Estimates, from a fitted model

# ML-estimated bulk modulus B [GPa]; ML-estimated formation enthalpy per atom [eV per atom]; ML-estimated Debye temperature [kelvin]
AuCoSe4: 52 -0.23 231
BaFe2Rh9: 173 -0.12 317
cubic InAs0.95N0.05 (F-43m): 61 -0.25 245
Se13O2: 14.3 -0.11 152
K2B3AsO8: 46.1 -2.36 441
Sm2(GeN2)3: 146 -0.84 473
NiY2O4: 152 -3.10 443
Lu6RuS2: 83 -1.08 208
LaPS4: 44.4 -1.34 269
Fe2.76Mg0.24Si2O8: 160 -2.38 650
cubic Ge(VO2)2 (Fd-3m): 158 -2.23 515
CsMgH3: 20.4 -0.35 285
Sb1.95Cr0.05Te3: 35.4 -0.12 161
Sm2Cr2O7 (Fd-3m): 181 -2.97 525
FeBrO: 32.6 -1.25 234
KGaGe2O6: 83 -2.10 449
MnW2C: 298 -0.07 361
Ru2MnAs: 211 -0.31 367
MgTa3O6: 199 -2.81 458
Na2Te5: 16.8 -0.43 145
Os2Sn3: 158 0.01 277
K2Li2MnOF5: 51 -2.88 395
La3Al5O12: 154 -3.62 576
K4O6: 30.9 -1.09 283
Ca2InReO6: 162 -2.44 460
Mn0.03Na0.97: 7.3 0.04 160
monoclinic Na2RhO3 (C2/m): 93 -1.45 423
Ta0.4V0.6Fe1.14Te3: 34.5 -0.34 181
Na2LaAlIrO6: 116 -2.43 420
NaVHgO4: 68 -1.84 279
VMn3: 126 -0.17 454
NbN0.96O0.04: 291 -1.17 430